Estimates for ideal, clean interfaces

estimated r2SCAN+rVV10 gives Pnma TiSi (001) grown on P63mc ZnS (10-10) (remark: this method failed a lab check: work of separation) an ideal work of separation (W_sep) of 1.3 J m⁻².

estimated r2SCAN+rVV10 gives P213 CoSi (110) grown on R-3m B6As (10-11) (remark: this method failed a lab check: work of separation) an ideal work of separation (W_sep) of 2.7 J m⁻².

estimated r2SCAN+rVV10 predicts that P-6m2 WN(0001) on P63/mmc K3P(10-10) (remark: this method failed a lab check: work of separation) has an ideal work of separation (W_sep) of 1.7 J m⁻².

estimated r2SCAN+rVV10 predicts that Cmce Ga (001) grown on Pnma Ir2Si (001) has an ideal work of separation (W_sep) of 3 J m⁻².

estimated r2SCAN+rVV10 gives Pm-3m TiTc (100) grown on I-4 Ni3P (110) an ideal work of separation (W_sep) of 4.3 J m⁻².

estimated r2SCAN+rVV10 predicts that Fd-3m YIr2 (111) grown on Fm-3m LuS (100) has an ideal work of separation (W_sep) of 2.4 J m⁻².

estimated r2SCAN+rVV10 predicts that Fd-3m ZrW2 (110) grown on C2/c Ta6S (10-1) has an ideal work of separation (W_sep) of 5.5 J m⁻².

estimated r2SCAN+rVV10 predicts that I-42m Ag2BaGeS4 (100) grown on P63/mmc SrIn2P2 (0001) has an ideal work of separation (W_sep) of 1.3 J m⁻².

estimated r2SCAN+rVV10 gives Cmcm TaB (010) grown on Pnma Pt3Ge2 (100) an ideal work of separation (W_sep) of 4.7 J m⁻².

estimated r2SCAN+rVV10 predicts that Fm-3m Rh2P(111) on P63/mmc Pm(0001) has an ideal work of separation (W_sep) of 3.2 J m⁻².

estimated r2SCAN+rVV10 predicts that P63/mmc Hf (0001) grown on Pm-3m YAg (100) has an ideal work of separation (W_sep) of 2.8 J m⁻².

estimated r2SCAN+rVV10 predicts that Fd-3m LuRh2 (110) grown on P2/c Lu2WO6 (001) (remark: this method failed a lab check: work of separation) has an ideal work of separation (W_sep) of 2.6 J m⁻².

estimated r2SCAN+rVV10 gives P6/mmm YGa2 (0001) grown on Pm-3m Cu3Au (100) an ideal work of separation (W_sep) of 2.8 J m⁻².

estimated r2SCAN+rVV10 predicts that Fe(110) on RhSi(001) (FeSi structure) (remark: this method has passed no lab check, and failed one on pairs that react) has a separation work of 3.7 J m⁻².

estimated r2SCAN+rVV10 gives I4/mcm Mo5Si3(110) on P3121 AlAsO4(01-12) (remark: this method failed a lab check: work of separation) an ideal work of separation (W_sep) of 2.3 J m⁻².

estimated r2SCAN+rVV10 predicts that Fm-3m Au (111) grown on Fd-3m MgCu2 (111) has an ideal work of separation (W_sep) of 3 J m⁻².

estimated r2SCAN+rVV10 predicts that Fm-3m BaTe (100) grown on R-3m RbDyS2 (0001) has an ideal work of separation (W_sep) of 0.2 J m⁻².

estimated r2SCAN+rVV10 gives C2221 Y3TaO7 (010) grown on P4/nmm BiOF (001) an ideal work of separation (W_sep) of 1 J m⁻².

estimated r2SCAN+rVV10 predicts that Pm-3m RuAl (110) grown on I4/mcm SrS2 (001) (remark: this method failed a lab check: work of separation) has an ideal work of separation (W_sep) of 2.7 J m⁻².

estimated r2SCAN+rVV10 gives C2/c SrGa4O7 (100) grown on Fm-3m NiO (100) an ideal work of separation (W_sep) of 2.1 J m⁻².

estimated r2SCAN+rVV10 gives P-3m1 Ni2In3 (10-10) grown on Pm-3m TbHg (100) an ideal work of separation (W_sep) of 2.9 J m⁻².

estimated r2SCAN+rVV10 gives the Hf (0001)–X2 oxyorthosilicate-structured Y2SiO5 (001) interface (remark: this method failed a lab check: a work of adhesion's change between two substrates) a separation work of 1.8 J m⁻².

estimated r2SCAN+rVV10 gives P63/mmc ScTe (10-13) grown on P-3m1 La2O3 (0001) (remark: this method failed a lab check: work of separation) an ideal work of separation (W_sep) of 1.4 J m⁻².

estimated r2SCAN+rVV10 gives Fm-3m HfB12 (111) grown on F-43m CdTe (111)B (remark: this method failed a lab check: work of separation) an ideal work of separation (W_sep) of 1.1 J m⁻².

estimated r2SCAN+rVV10 gives Pm-3m YbIn(111) on Fm-3m Co2MnSi(111) an ideal work of separation (W_sep) of 3.1 J m⁻².

estimated r2SCAN+rVV10 gives P3121 GaPO4 (10-10) grown on P42/mnm ZnF2 (100) an ideal work of separation (W_sep) of 0.9 J m⁻².

estimated r2SCAN+rVV10 gives Im-3m W (111) grown on Pnma Pt3Ge2 (100) an ideal work of separation (W_sep) of 4.5 J m⁻².

estimated r2SCAN+rVV10 predicts that Fm-3m HfB12 (111) grown on Cmce Ga (001) has an ideal work of separation (W_sep) of 2.4 J m⁻².

estimated r2SCAN+rVV10 predicts that Pn-3m Cu2O (111) grown on P-3m1 La2O3 (0001) has an ideal work of separation (W_sep) of 1.4 J m⁻².

estimated r2SCAN+rVV10 gives P63/mmc Cd (0001) grown on P21212 Pd7Se4 (100) an ideal work of separation (W_sep) of 2 J m⁻².

estimated r2SCAN+rVV10 predicts that Pm-3m LaPb3 (100) grown on P63/mmc Hf (10-10) has an ideal work of separation (W_sep) of 2.3 J m⁻².

estimated r2SCAN+rVV10 gives Fd-3m LuIr2(100) on Pna21 ZnGeN2(010) (remark: this method failed a lab check: work of separation) an ideal work of separation (W_sep) of 3.1 J m⁻².